C9H18Ta2O3S (space group Cm) was studied in ML-r2SCAN+rVV10, where its estimated band-gap energy equals 3.15 eV.